ML-r2SCAN+rVV10 gives NbS₄ (100) (No. 15) (from the bulk band edges) a VBM depth below vacuum of 4.8 eV. ML-r2SCAN predicts that MoCo2 (P42/mnm) has an E_form of 0.2 eV atom⁻¹.